Properties predicted by machine learning for materials that may not exist (not first-principles results)

We ran ML-r²SCAN+rVV10 on melt-quenched amorphous (Al₂O₃)₀.₆₁₃(MgO)₀.₂₇₄(SiO₂)₀.₁₁₃ (remark: a learned potential made the glass) and found that its formation energy per atom is -3.17 eV/atom. When melt-quenched amorphous As₉Sb₄₂Te₄₉ is calculated with ML-hybrid DFT (HSE06) (remark: a learned potential made the glass), the predicted Eg excluding tail states is 1.19 eV.